ML estimates for known or invented materials (not simulated directly)

Q: What does ML-r2SCAN give for a neutral Nb vacancy in GdNbO4 (P2/c) (Nb-rich)?
A: The formation energy is 14.3 eV.

Q: What does ML-r2SCAN give for a neutral N vacancy defect in LaAl₃N₄ (Cm, #8) (N-rich)?
A: The formation energy is 2.6 eV.

Q: What does ML-r2SCAN+rVV10 give for a neutral Pb vacancy defect in PbTmCuSe₃ (Pnma, #62) (Pb-rich)?
A: The formation energy is 1.6 eV.

Task: estimate the ML-r2SCAN result for a neutral C vacancy defect in C₁₂H₁₅NOS (P1̄, #2) (C-rich).
Answer: formation energy 0.2 eV

Q: What does ML-r2SCAN+rVV10 give for a neutral Se vacancy defect in Rb₂TeSe₃ (P2₁/c, #14) (Se-rich)?
A: The formation energy is 1.0 eV.

Task: estimate the ML-r2SCAN result for a neutral Nb vacancy defect in LaNb₃O₉ (Cc, #9) (Nb-rich).
Answer: formation energy 13.4 eV

Task: estimate the ML-r2SCAN result for a neutral B vacancy defect in Ti₂B (R3̄m, #166) (B-rich).
Answer: formation energy 2.7 eV

Task: estimate the ML-r2SCAN result for a neutral O vacancy defect in BaNi₂(PO₄)₂ (R3̄, #148) (O-rich).
Answer: formation energy 4.7 eV